Learned estimates of DFT results for possibly hypothetical materials (not first-principles results)

In0.5Ga0.5As0.5P0.5/In0.125Ga0.875As0.8125P0.1875 interface, pseudomorphic on In0.75Al0.25As(001) by ML-HSE06 with spin–orbit coupling (remark: this method failed a lab check) -> conduction band step from the first layer to the second layer -0.1 eV